ML-r2SCAN+U gives Pt<sub>4</sub>CoFeK<sub>2</sub>O<sub>12</sub> (P2<sub>1</sub>/m, No. 11) a hole mass of 5.7 mₑ.